Within ML-r²SCAN, LiSc4Ag3Se8 (space group P21) is found to have a valence-band density-of-states effective mass of 0.77 m_e. Within ML-r²SCAN, MgCr$_2$AgRhS$_6$ (space group P2/m) is found to have a valence-band density-of-states effective mass of 1.84 m_e. InGa2Ag3Hg2Se8 (space group I-4) was studied in ML-r2SCAN+rVV10, where its valence-band density-of-states effective mass equals 1.14 m_e. Sm$_3$MnBeS$_7$ (space group P6$_3$) was studied in ML-r²SCAN, where its valence-band density-of-states effective mass equals 2.84 m_e. BaSr(PO$_3$)$_2$ (space group P321) was studied in ML-r²SCAN, where its valence-band density-of-states effective mass equals 2.88 m_e. SrScNb$_2$As$_3$O$_{15}$ (space group Cc) was studied in ML-r²SCAN, where its valence-band density-of-states effective mass equals 7.7 m_e. Within ML-r2SCAN+rVV10, C$_{12}$H$_{10}$GeBr$_3$N$_2$ (space group P-1) is found to have a valence-band density-of-states effective mass of 5.7 m_e. Within ML-r²SCAN, NbO(VO$_4$) (space group Pna2$_1$) is found to have a valence-band density-of-states effective mass of 5.5 m_e. Within ML-r2SCAN+rVV10, C$_{14}$H$_{11}$GaN$_2$O$_{11}$ (space group P-1) is found to have a valence-band density-of-states effective mass of 11.2 m_e. KCe(CO3)(AsO4) (space group P21) was studied in ML-r²SCAN, where its valence-band density-of-states effective mass equals 9.5 m_e. C$_{12}$H$_{14}$CdF$_4$N$_2$ (space group P2$_1$/c) was studied in ML-r2SCAN+rVV10, where its valence-band density-of-states effective mass equals 7.3 m_e. Na$_6$Mg$_3$Mn$_2$Si$_3$Se$_{14}$ (space group I-4) was studied in ML-r²SCAN, where its valence-band density-of-states effective mass equals 7.7 m_e. GeV$_2$Br$_6$ (space group C2/m) was studied in ML-r2SCAN+U+rVV10, where its valence-band density-of-states effective mass equals 7.2 m_e. ScSCl (space group Pmmn) was studied in ML-r2SCAN+rVV10, where its valence-band density-of-states effective mass equals 1.32 m_e. CuH$_{19}$C$_{23}$N$_3$F$_4$ (space group P-1) was studied in ML-r2SCAN+rVV10, where its valence-band density-of-states effective mass equals 9.3 m_e. Within ML-r2SCAN+rVV10, YAg2SbS4 (space group P2/m) is found to have a valence-band density-of-states effective mass of 0.54 m_e.